Estimates, from a fitted model

Correction: the ML-estimated modulus of rigidity of GaPt2I11 is 9.1 gigapascals.